Estimated by a model fitted to DFT

estimated r2SCAN gives interstitial As in the +5 charge state in θ-Al2O3 a rate-limiting migration barrier of 2.21 eV.
ML-predicted r2SCAN predicts that Bi_i, q = +2 in GeO2 (rutile) has a kinetic barrier to long-range diffusion of 1.11 eV.
estimated r2SCAN predicts that Nb atom at an interstitial site in the +2 charge state in SiC (3C) has a hopping barrier for long-range diffusion of 2.08 eV.
ML-HSE06 predicts that interstitially diffusing Co, q = 0 in zinc-blende CdTe has a hopping barrier for long-range diffusion of 0.35 eV.
ML-predicted r2SCAN predicts that fluorine migration by the interstitial mechanism in Y2O3 [Ia-3] (bixbyite, charge +1) has a long-range migration barrier of 1.92 eV.
surrogate r2SCAN gives the interstitial N atom in charge state -3 in wurtzite ZnO a migration energy of 1.71 eV.
surrogate r2SCAN gives interstitially diffusing C carrying total charge +4 in ZnSe (zinc-blende) an energy barrier for diffusion (excluding formation) of 1.49 eV.
estimated r2SCAN gives W migration by the interstitial mechanism in LaAlO3 [R-3c] (rhombohedral, charge +6) a migration barrier of 3.5 eV.
ML-r2SCAN predicts that substitutional P on the O sublattice diffusing with a O vacancy carrying total charge +1 in TiO2 [P42/mnm] (rutile) has an activation energy for migration of 1.67 eV.